Estimated by a model fitted to DFT

Ag(100) (Fm-3m)/Zr5Al3C(10-10) (P63/mcm) was studied in estimated r2SCAN+rVV10, where its work of separation equals 2.9 J/m². Nd(0001) (P63/mmc)/SrSi6N8(110) (Imm2) was studied in estimated r2SCAN+rVV10 (remark: this method failed a lab check: work of separation), where its work of separation equals 2.7 J/m². Within estimated r2SCAN+rVV10, Zr3O(10-11) (R-3c)/CrB4(100) (Pnnm) is found to have a work of separation of 5.7 J/m². V3Sb(110) (Pm-3n)/CaF2(110) (Fm-3m) was studied in estimated r2SCAN+rVV10 (remark: this method failed a lab check: work of separation), where its work of separation equals 1.6 J/m². Within estimated r2SCAN+rVV10, Cmcm BaPd(010) on Pm-3n Mo3Ge(100) is found to have a work of separation of 1.7 J/m². R32 Ni3Se2(01-12) on F-43m ZrCoBi(110) was studied in estimated r2SCAN+rVV10 (remark: this method failed a lab check: work of separation), where its work of separation equals 2.1 J/m². Ta2C(01-11) (P-3m1)/Pd4Se(100) (P-421c) was studied in estimated r2SCAN+rVV10, where its work of separation equals 4 J/m². Within estimated r2SCAN+rVV10, Pnma Cr3C2(001) on Fm-3m Ir(100) is found to have a work of separation of 6.6 J/m². the Ir(001)–Ni2B(101) interface was studied in estimated r2SCAN+rVV10 (remark: this method has passed no lab check, and failed one on pairs that react), where its work of separation equals 4.9 J/m². Ama2 Sr2SnS4(010) on P21/c La2SiO5(10-1) was studied in estimated r2SCAN+rVV10, where its work of separation equals 0.9 J/m². La(110) (Fm-3m)/RbTmO2(0001) (R-3m) was studied in estimated r2SCAN+rVV10 (remark: this method failed a lab check: work of separation), where its work of separation equals 0.3 J/m². Within estimated r2SCAN+rVV10, In(110) (I4/mmm)/V2C(111) (Pbcn) is found to have a work of separation of 2.6 J/m².